Estimates, from a fitted model

For each compound: ML-estimated band gap [electron volts]; ML-estimated enthalpy of formation [eV/atom]; ML-estimated mean atomic volume [Å³]; ML-estimated Debye characteristic temperature [kelvin]; ML-estimated relative permittivity
Y6Mn3Al2Co4O22 | 1.59 -2.85 10.97 518 14
Ba3Mn3Te2C8N14 | 3.06 -0.44 16.76 271 9
Li5P0.31N0.69Cl2 | 2.79 -1.29 15.36 470 9
Zn0.7S0.6Ga0.3As0.4 | 2.20 -0.76 20.8 326 10
Sn0.33Ca0.67Se | 1.82 -1.59 26.7 257 25
Ni3FeB2O9 | 1.65 -1.77 9.12 570 11
Ca1.4Gd0.6CoO4 | 1.55 -2.63 12.18 458 17
RbCu2Br3 | 3.75 -1.04 28.4 138 6.2
Sm4O3N2 | 2.10 -2.88 16.12 343 24
Ba2Sc0.75Er0.25SbO6 | 4.29 -3.06 14.02 503 20
La0.99In0.01Bi2IO4 | 1.94 -2.00 19.32 247 30
ErFeTe3 | 0.18 -0.82 26.5 181 21
Cu0.5GePb1.3125Hg0.4375S4 | 1.57 -0.45 23.3 204 29
Cu8Sc5O15F | 2.05 -2.22 11.00 461 17
CaLi2Se4Sn | 2.15 -1.25 24.1 222 14
Cd0.04In0.96Te0.1As0.9 | 0.54 -0.28 28.5 229 15
Pb0.04Cd0.96I2 | 3.30 -0.68 36.2 124 10
Al0.45Cd0.83Sb0.17Te0.55 | 1.48 -0.35 28.7 176 15
MnTi2Se6 (space group P-3m1, trigonal) | 0.27 -1.02 21.7 217 39
Cu1.9Ag0.1CdIn2Se5 | 1.17 -0.54 25.1 204 12
K0.1Cs0.9CuBi2S4 | 0.83 -0.58 26.4 196 37
Sr3In2P4 | 1.36 -0.96 26.7 280 15
Eu2As2Se5 | 1.26 -1.10 26.6 189 18
Eu3Tl2Te4 | 1.24 -1.36 35.3 144 17
Sr0.05Pb0.95F2 | 5.69 -2.43 17.34 217 32
SrIr3.99Os0.01In2Ge4 | 0.23 -0.51 18.87 277 31
La1.84Sr0.2V1.8Mo0.16O6 | 1.06 -3.23 12.22 460 23
Zn0.18Cd2.82P2 | 0.77 -0.22 22.9 227 20
Fe2Bi3S7Br | 0.72 -0.46 23.3 204 36
KY0.85Fe0.15Te2O6 | 2.70 -1.97 16.70 279 11
Ge0.26Pb0.74Se0.9S0.1 | 0.60 -0.44 27.5 171 100
Na3Ca3InAs4 | 1.34 -0.89 25.8 274 14